Within ML-r²SCAN and r²SCAN+rVV10, orthorhombic Mg2SiSe4 (space group Pnma, no. 62) is found to have a static relative permittivity of 9.7.

Within ML-r2SCAN, CaLaMgAsO6 (space group Pc) is found to have a static relative permittivity of 17.8.

triclinic Li15CuTa16O48 (space group P-1, no. 2) was studied in ML-PBEsol+U, where its static relative permittivity equals 30.1.

Li3CeSb2 (space group P-3m1) was studied in ML-r²SCAN and r²SCAN+rVV10, where its static relative permittivity equals 24.9.

Within ML-r2SCAN, tetragonal PbThO3 (space group P4mm, no. 99) is found to have a static relative permittivity of 35.9.

Within ML-r²SCANh, BaSr3Rh2O7 (space group Pc) is found to have a static relative permittivity of 15.7.

orthorhombic Na4P2O7 (space group P2_12_12_1, no. 19) was studied in ML-r²SCAN and HSE06, where its static relative permittivity equals 5.96.

monoclinic RaGe2O5 (space group C2/c, no. 15) was studied in ML-r2SCAN, where its static relative permittivity equals 10.9.

Within ML-r²SCAN and r²SCAN+rVV10, monoclinic CdF2·H2O (space group C2, no. 5) is found to have a static relative permittivity of 6.50.

Within ML-r²SCANh, NaInSe2 (space group I4/mcm) is found to have a static relative permittivity of 17.0.

Within ML-r2SCAN, Ba3Ca2CoF12 (space group Immm) is found to have a static relative permittivity of 10.6.

NiHf(FeO3)2 (space group C2/c) was studied in ML-r²SCAN+U, with HSE06's ε∞, where its static relative permittivity equals 14.0.

Within ML-r2SCAN, Sr2LaRuO6 (space group P21/c) is found to have a static relative permittivity of 25.1.

Within ML-HSEsol, cubic Na18In4Sn7Se25 (space group Pa-3, no. 205) is found to have a static relative permittivity of 11.1.

triclinic PdGa24B7N32 (space group P1, no. 1) was studied in ML-r2SCAN, where its static relative permittivity equals 12.4.

orthorhombic Lu2S3 (space group Pnma, no. 62) was studied in ML-r²SCAN and r²SCAN+rVV10, where its static relative permittivity equals 18.1.

Within ML-r²SCAN+U and HSE06, monoclinic Mg3Fe8NiPt4O24 (space group P2_1/m, no. 11) is found to have a static relative permittivity of 13.5.

Within ML-r2SCAN, triclinic GdBi2IrW2O12 (space group P-1, no. 2) is found to have a static relative permittivity of 39.0.

Within ML-r²SCAN and r²SCAN+rVV10, monoclinic CsBiGeS4 (space group P2_1/c, no. 14) is found to have a static relative permittivity of 19.1.

Within ML-r²SCAN+U and HSE06, orthorhombic Zn5Cr2Co8O23 (space group Pbca, no. 61) is found to have a static relative permittivity of 12.3.

rhombohedral CaMn3(BO3)4 (space group R3, no. 146) was studied in ML-r²SCAN+U and HSE06, where its static relative permittivity equals 11.5.

Within ML-r²SCAN and r²SCAN+rVV10, LiPrSe2 (space group R-3m) is found to have a static relative permittivity of 21.4.

Within ML-r²SCAN and r²SCAN+rVV10, Ca10Bi3As3IBr (space group Pmc21) is found to have a static relative permittivity of 17.1.

Within ML-r2SCAN, tetragonal Zn2AsF (space group I4_1/amd, no. 141) is found to have a static relative permittivity of 22.1.